{"compound": "SrCa2Se3", "space_group": "P-3m1", "system": "C on Se's site", "method": "ML-r²SCAN+rVV10 with HSE06 band edges", "remark": "further charges may be stable", "(0/−) thermodynamic transition level above the valence band edge [eV]": 1.7}
{"compound": "monoclinic Cu2CdSiSeS3", "space_group": "Cm", "system": "N-for-S substitution (N(S))", "method": "ML-r²SCAN with HSE06 band edges", "remark": "further charges may be stable", "(0/−) thermodynamic transition level above the valence band edge [eV]": 0.7}
{"compound": "trigonal CaSb2O6", "space_group": "P-31m", "system": "Fe-for-Sb substitution (Fe(Sb))", "method": "ML-r²SCAN with HSE06 band edges", "remark": "further charges may be stable", "(0/−) thermodynamic transition level above the valence band edge [eV]": 2.9}
{"compound": "monoclinic Ba2Sb4Se13", "space_group": "P21/c", "system": "Ge-for-Se substitution (Ge(Se))", "method": "ML-r²SCAN with HSE06 band edges", "remark": "further charges may be stable", "(0/−) thermodynamic transition level above the valence band edge [eV]": 0.9}
{"compound": "orthorhombic BaCu6Ge2S8", "space_group": "Pbcm", "system": "N-for-S substitution (N(S))", "method": "ML-r²SCAN with HSE06 band edges", "remark": "further charges may be stable", "(0/−) thermodynamic transition level above the valence band edge [eV]": 0.2}
{"compound": "trigonal NaBN2H6", "space_group": "P-3", "system": "Cr-for-H substitution (Cr(H))", "method": "ML-DFT-HSE06", "remark": "further charges may be stable", "(0/−) thermodynamic transition level above the valence band edge [eV]": 4.6}
{"compound": "tetragonal BaIn2ZrN4", "space_group": "I-42m", "system": "Nb-for-Zr substitution (Nb(Zr))", "method": "ML-DD-RSH-CAM", "remark": "further charges may be stable", "(0/−) thermodynamic transition level above the valence band edge [eV]": 2.7}
{"compound": "orthorhombic Mg2Al4Si5O18", "space_group": "Cccm", "system": "P-for-Mg substitution (P(Mg))", "method": "ML-r²SCAN with HSE06 band edges", "remark": "further charges may be stable", "(0/−) thermodynamic transition level above the valence band edge [eV]": 5.7}
{"compound": "CdZn3S4", "space_group": "P-43m", "system": "N on S's site", "method": "ML-r²SCAN with HSE06 band edges", "remark": "further charges may be stable", "(0/−) thermodynamic transition level above the valence band edge [eV]": 0.5}
{"compound": "rhombohedral Bi6SO12", "space_group": "R-3", "system": "N-for-O substitution (N(O))", "method": "ML-DFT-HSE06", "remark": "further charges may be stable", "(0/−) thermodynamic transition level above the valence band edge [eV]": 1.1}
{"compound": "triclinic As2S3", "space_group": "P-1", "system": "Si-for-As substitution (Si(As))", "method": "ML-DFT-HSE06", "remark": "further charges may be stable", "(0/−) thermodynamic transition level above the valence band edge [eV]": 1.2}
{"compound": "triclinic ordered Hf0.75Zr0.25O2", "space_group": "P1", "system": "Nb-for-Hf substitution (Nb(Hf))", "method": "ML-r²SCAN with HSE06 band edges", "remark": "further charges may be stable", "(0/−) thermodynamic transition level above the valence band edge [eV]": 4.2}
{"compound": "rhombohedral ZnSnO3", "space_group": "R-3c", "system": "O self-interstitial (O(i))", "method": "ML-DD-RSH-CAM", "remark": "further charges may be stable", "(0/−) thermodynamic transition level above the valence band edge [eV]": 3.8}
{"compound": "BaB2S4", "space_group": "P21/c", "system": "S vacancy", "method": "ML-DFT-HSE06", "remark": "further charges may be stable", "(0/−) thermodynamic transition level above the valence band edge [eV]": 2.6}
{"compound": "orthorhombic P4ON6", "space_group": "Pnnm", "system": "B-for-O substitution (B(O))", "method": "ML-DD-RSH-CAM", "remark": "further charges may be stable", "(0/−) thermodynamic transition level above the valence band edge [eV]": 3.6}
{"compound": "hexagonal InSe", "space_group": "P63/mmc", "system": "Cr-for-Se substitution (Cr(Se))", "method": "ML-DFT-HSE06", "remark": "further charges may be stable", "(0/−) thermodynamic transition level above the valence band edge [eV]": 0.8}
{"compound": "orthorhombic KCa4(BO3)3", "space_group": "Ama2", "system": "N-for-O substitution (N(O))", "method": "ML-DD-RSH-CAM", "remark": "further charges may be stable", "(0/−) thermodynamic transition level above the valence band edge [eV]": 4.1}
{"compound": "tetragonal Cu2CdSnS4", "space_group": "I-42m", "system": "N-for-S substitution (N(S))", "method": "ML-r²SCAN with HSE06 band edges", "remark": "further charges may be stable", "(0/−) thermodynamic transition level above the valence band edge [eV]": 0.4}
{"compound": "monoclinic Sc2Si2O7", "space_group": "C2/m", "system": "Cr-for-Sc substitution (Cr(Sc))", "method": "ML-r²SCAN with HSE06 band edges", "remark": "further charges may be stable", "(0/−) thermodynamic transition level above the valence band edge [eV]": 4.9}
{"compound": "MgZn2S3", "space_group": "Imm2", "system": "Fe on Mg's site", "method": "ML-DFT-HSE06", "remark": "further charges may be stable", "(0/−) thermodynamic transition level above the valence band edge [eV]": 3.3}
{"compound": "ferroelectric orthorhombic HfO2", "system": "vanadium-for-Hf substitution", "method": "ML-DFT-r2SCAN", "remark": "further charges may be stable", "(0/−) thermodynamic transition level above the valence band edge [eV]": 2.6}
{"compound": "cubic Cu3NbS4", "space_group": "P-43m", "system": "Nb self-interstitial (Nb(i))", "method": "ML-r²SCAN with HSE06 band edges", "remark": "further charges may be stable", "(0/−) thermodynamic transition level above the valence band edge [eV]": 2.3}
{"compound": "MoSeS", "space_group": "R3m", "system": "Nb on Mo's site", "method": "ML-DD-RSH-CAM", "remark": "further charges may be stable", "(0/−) thermodynamic transition level above the valence band edge [eV]": 0.1}
{"compound": "tetragonal DyPS4", "space_group": "I41/acd", "system": "As-for-S substitution (As(S))", "method": "ML-r²SCAN with HSE06 band edges", "remark": "further charges may be stable; 4f levels left out", "(0/−) thermodynamic transition level above the valence band edge [eV]": 1.7}
{"compound": "orthorhombic BaAu2SnS4", "space_group": "C2221", "system": "P-for-S substitution (P(S))", "method": "ML-DFT-HSE06", "remark": "further charges may be stable", "(0/−) thermodynamic transition level above the valence band edge [eV]": 0.4}
{"compound": "tetragonal ordered CdTe0.5Se0.5", "space_group": "I-42d", "system": "Li-for-Cd substitution (Li(Cd))", "method": "ML-DD-RSH-CAM", "remark": "further charges may be stable", "(0/−) thermodynamic transition level above the valence band edge [eV]": 0.1}
{"compound": "tetragonal Ag2GaBS4", "space_group": "I-4", "system": "Ga-site vacancy (V(Ga))", "method": "ML-r²SCAN with HSE06 band edges", "remark": "further charges may be stable", "(0/−) thermodynamic transition level above the valence band edge [eV]": 0.8}
{"compound": "Al4TaNb3O16", "space_group": "P21/c", "system": "Ho on Nb's site", "method": "ML-r²SCAN with HSE06 band edges", "remark": "further charges may be stable; 4f levels left out", "(0/−) thermodynamic transition level above the valence band edge [eV]": 0.9}
{"compound": "rhombohedral MnFe2O4", "space_group": "R-3", "system": "N-for-O substitution (N(O))", "method": "ML-r²SCAN with HSE06 band edges", "remark": "further charges may be stable", "(0/−) thermodynamic transition level above the valence band edge [eV]": 1.6}
{"compound": "orthorhombic NiZrO3", "space_group": "Pnma", "system": "Co-for-Ni substitution (Co(Ni))", "method": "ML-r²SCAN with HSE06 band edges", "remark": "further charges may be stable", "(0/−) thermodynamic transition level above the valence band edge [eV]": 3.6}
{"compound": "rhombohedral ordered SnTe0.5Se0.5", "space_group": "R3m", "system": "H at an interstitial site (H(i))", "method": "ML-DD-RSH-CAM", "remark": "further charges may be stable", "(0/−) thermodynamic transition level above the valence band edge [eV]": 0.0}